Surrogate-model predictions for known or invented materials (not simulated directly).

Formula  Symmetry  Method  Estimated bandgap energy [eV]
rhombohedral Mg7TeBr12  R-3, No. 148  ML-HSE06  4.47
monoclinic SrCaSnGeAs3P  P21, No. 4  ML-HSE06  1.11
triclinic manganese vanadium molybdenum oxide (MnV2Mo3O15)  P-1, No. 2  ML-HSE06  2.29
hexagonal NaLiSeO4  P63, No. 173  ML-HSE06  5.98
orthorhombic yttrium gallium oxide (YGaO3)  I212121, No. 24  ML-HSE06  4.94
monoclinic InNi2AsSe2S  Cm, No. 8  ML-HSE06  0.00
monoclinic sodium lithium mercury selenide (NaLiHgSe2)  C2/m, No. 12  ML-G0W0 with spin-orbit coupling  1.68
rhombohedral nickel rhodium iron selenide (NiRh2FeSe6)  R3, No. 146  ML-HSE06  0.00
trigonal lithium tin carbide (LiSnC)  P-3m1, No. 164  ML-HSE06 with spin-orbit coupling  0.00
triclinic yttrium aluminum tungsten oxide (YAlWO6)  P1, No. 1  ML-HSE06  4.64
monoclinic yttrium chromium selenide (Y3CrSe2)  C2/c, No. 15  ML-HSE06  0.00
hexagonal lutetium thallium telluride (Lu6TlTe2)  P-62m, No. 189  ML-HSE06  0.00